Surrogate-model predictions

Calculations on an interstitial K atom adjacent to Mg replacing Hf in baddeleyite-type HfO2 with surrogate HSE06 hybrid DFT yield an association energy ((Mg_Hf–K_i)¹⁻ formed from Mg_Hf²⁻ + K_i¹⁺, energy released on pairing) of 1.27 eV. Calculations on an interstitial F atom adjacent to N replacing C in 3C-SiC (space group F-43m, no. 216) with surrogate HSE06 hybrid DFT yield an association energy ((N_C–F_i)⁰ formed from N_C¹⁺ + F_i¹⁻, energy released on pairing) of 0.84 eV.